Crystal  Space group  Functional  Formation energy [eV per atom]
WNiAu2  Amm2  ML-DFT (r2SCAN)  0.18
Rh3CS2  C2/c  ML-DFT (r2SCAN)  -0.21